Estimates, from a fitted model

For each compound: ML-estimated formation energy [eV/atom]; ML-estimated thermal conductivity [W/(m K)]
SrC₂I₂Cl₆ -0.84, 0.80
Ge₂Ru -0.27, 6.1
GdCo -0.17, 12.8
magnesium selenate -1.67, 5.2
Rb₂RuF₆ -2.56, 1.27
PrBe₁₃ (Fm3̄c) -0.15, 43.1
DySbO₄ -2.69, 5.6
K₃CdCl₅ -2.00, 1.14
HgNO2 -0.17, 1.60
MgH₂SeO₅ -1.51, 2.73
K₄PI₃O₁₁ -1.41, 0.74
La5AsO10 -3.40, 2.26
P2TeO6 (P42/mnm) -1.90, 3.39
Cu₀.₉₂Co₂.₀₂₈₆Ni₀.₀₄₁₄S₄ -0.51, 5.5
Ba₃(TaO₄)₂ -3.29, 1.88
cobalt(III) chloride -0.87, 1.89
FeIn6 -0.02, 9.9
PO₃ (Pm3̄m) -1.66, 30.9
WIrP₂ -0.52, 16.7
Rb2ZnF5 -2.61, 1.53
Ba3Nb4O13 -3.14, 1.90
Al₃Sc₀.₇Y₀.₃ -0.47, 59
Nb₃Se (P6₃/mmc) -0.43, 16.1
RbIBr2 -1.12, 0.500
Bi₂₅AlO₃₉ -1.33, 1.09
NaCu₂Se₂ -0.55, 5.3
Fe₃BiCl₁₂ -1.01, 1.10
TaBr₂ -0.91, 2.86
AlMg -0.03, 124
Si₃Ru -0.28, 13.6
SmCo₄Ga (P6/mmm) -0.29, 12.9
PtAg₂SnS₄ -0.35, 0.88